Estimated by a model fitted to DFT

Task: estimate the estimated HSE06 result for the nitrogen-lithium pair (NO–LiHf) in m-HfO₂.
Answer: binding energy (positive if they attract) (Fermi level at the host's own trapped hole's level) 2.91 eV